Output of a DFT surrogate for known or invented materials (not calculations):

Calculations on tetragonal Ca-Pt-Ga-Zn compound Ca2Pt4Ga3Zn [P-4m2] with ML-r2SCAN meta-GGA yield an imaginary dielectric function ε2 (interband only) at 5 eV of 5.45.